Estimated by a model fitted to DFT

m-HfO<sub>2</sub>, Cu-B pair (Cu<sub>i</sub>–B<sub>Hf</sub>); surrogate HSE; binding energy for B<sub>Hf</sub> (q = -1) + Cu<sub>i</sub> (q = 0) -> (B<sub>Hf</sub>–Cu<sub>i</sub>) (q = -1) (energy released on pairing) 2.08 eV
GaP, Ti-Mg pair (Ti<sub>Ga</sub>–Mg<sub>Ga</sub>); estimated HSE; binding energy for Mg<sub>Ga</sub> (q = -1) + Ti<sub>Ga</sub> (q = 0) -> (Mg<sub>Ga</sub>–Ti<sub>Ga</sub>) (q = -1) (energy released on pairing) 0.07 eV
InGaZnO<sub>4</sub> (P2/m), Be-Al pair (Be<sub>Zn</sub>–Al<sub>Zn</sub>), ordered alloy phase; surrogate HSE; binding energy for Al<sub>Zn</sub> (q = +1) + Be<sub>Zn</sub> (q = +1) -> (Al<sub>Zn</sub>–Be<sub>Zn</sub>) (q = +2) (energy released on pairing) -0.26 eV
diamond (C), complex of vanadium on a lattice site and Hf on a lattice site; ML-estimated HSE; binding energy for neutral defects (energy released on pairing) 0.42 eV
bixbyite In2O3 (Ia-3), In on O's site next to Mo on In's site; ML-estimated HSE (remark: shallow levels aren't counted); transition level ε(6+/5+) measured from the VBM 0.82 eV
CuAu-type InGaAs<sub>2</sub>, Cr-Re pair (Cr<sub>i</sub>–Re<sub>In</sub>), ordered alloy phase; ML-estimated HSE; binding energy for Re<sub>In</sub> (q = +1) + Cr<sub>i</sub> (q = +1) -> (Re<sub>In</sub>–Cr<sub>i</sub>) (q = +2) (energy released on pairing) 0.23 eV
alpha-quartz SiO<sub>2</sub>, Sn-Be pair (Sn<sub>Si</sub>–Be<sub>Si</sub>); ML-predicted HSE (remark: shallow levels aren't counted); transition level ε(1+/0) measured from the VBM 0.2 eV
zinc-blende AlAs (F-43m), interstitial H next to interstitial Li; surrogate HSE; binding energy for neutral defects (energy released on pairing) 2.41 eV
CdTe, P hopping between interstitial positions, charge state +5; ML-r²SCAN; migration barrier 1.76 eV
beta-Ga<sub>2</sub>O<sub>3</sub> (C2/m), Sr-Ca pair (Sr<sub>Ga</sub>–Ca<sub>Ga</sub>); surrogate HSE; binding energy for Ca<sub>Ga</sub> (q = -1) + Sr<sub>Ga</sub> (q = -1) -> (Ca<sub>Ga</sub>–Sr<sub>Ga</sub>) (q = -2) (energy released on pairing) -0.37 eV
hexagonal La2O3 (P-3m1), Ge on La's site next to S on O's site; ML-predicted HSE (remark: shallow levels aren't counted); transition level ε(5+/3+) measured down from the CBM 3.74 eV
YOF (R-3m), Ti migration by the interstitial mechanism, rhombohedral, charge +4; ML-r²SCAN; migration barrier 2.19 eV